These calculated values have been blurred a little, so none is exact.

Estimated E_v(ZnS0.0625Te0.9375) - E_v(Cd0.125Mg0.875Se) for ZnS0.0625Te0.9375/Cd0.125Mg0.875Se on ZnS0.0625Te0.9375(001) (approximate HSE06 + spin-orbit coupling): about 1.5 eV.
System: a β-Al1.25In0.5Ga0.25O3/β-Ga2O3 heterostructure, coherently strained to (001)-oriented β-Ga2O3 (remark: this method failed a lab check: barrier for holes); functional: approximate dielectric-dependent hybrid + spin-orbit coupling; E_v(β-Al1.25In0.5Ga0.25O3) - E_v(β-Ga2O3): about -0.38 eV.
Method: approximate dielectric-dependent hybrid + spin-orbit coupling; property: E_v(Ba0.5Ca0.5Sn0.75Ti0.25O3) - E_v(Ba0.5Sr0.5Hf0.5Ge0.5O3); structure: a Ba0.5Ca0.5Sn0.75Ti0.25O3/Ba0.5Sr0.5Hf0.5Ge0.5O3 heterostructure, coherently strained to (001)-oriented Ba0.5Ca0.5Sn0.75Ti0.25O3; value: about 0.14 eV.
Going by approximate HSE06 + spin-orbit coupling, the E_v(GaAs0.5Sb0.5) - E_v(In0.1875Al0.8125As) for a GaSb0.5As0.5/Al0.8125In0.1875As heterostructure, coherently strained to (001)-oriented GaAs0.5Sb0.5 should be about 0.71 eV.
Next is a GaP/GaP0.4375As0.5625 heterostructure, coherently strained to (001)-oriented AlP, where approximate HSE06 + spin-orbit coupling puts the E_v(GaP) - E_v(GaAs0.5625P0.4375) at about -0.5 eV.
For the E_v(In0.5625Al0.4375P) - E_v(GaAs0.5625P0.4375) of an Al0.4375In0.5625P/GaP0.4375As0.5625 heterostructure, coherently strained to (110)-oriented GaAs, approximate HSE06 + spin-orbit coupling yields -0.43 eV.
For In0.1875Al0.8125Sb/InAs on In0.1875Al0.8125Sb(001), the E_v(In0.1875Al0.8125Sb) - E_v(InAs) at the approximate HSE06 + spin-orbit coupling level of theory is about -0.07 eV.
If you need the E_v(In0.5625Ga0.4375As) - E_v(In0.875Ga0.125As) for a Ga0.4375In0.5625As/Ga0.125In0.875As heterostructure, coherently strained to (001)-oriented InP, approximate HSE06 + spin-orbit coupling gives about -0.09 eV.
The approximate HSE06 + spin-orbit coupling functional places the E_v(InAs) - E_v(Al0.5625Ga0.4375Sb) for an InAs/Ga0.4375Al0.5625Sb heterostructure, coherently strained to (001)-oriented InAs0.8125Sb0.1875 at about -0.4 eV.
The entry for a Ga0.6875In0.3125As/Al0.25In0.75P heterostructure, coherently strained to (001)-oriented In0.9375Ga0.0625P records the approximate HSE06 + spin-orbit coupling E_v(In0.3125Ga0.6875As) - E_v(In0.75Al0.25P) as 0.53 eV.
The predicted E_v(In0.1875Ga0.8125As) - E_v(In0.3125Ga0.6875P) for In0.1875Ga0.8125As/In0.3125Ga0.6875P on GaAs(110), using approximate HSE06 + spin-orbit coupling, is about 0.67 eV.
Applied to a Ge0.25Si0.75/Ge0.59375Si0.40625 heterostructure, coherently strained to (001)-oriented Si0.25Ge0.75, approximate HSE06 + spin-orbit coupling gives the E_v(Si0.75Ge0.25) - E_v(Si0.40625Ge0.59375) as about -0.2 eV.
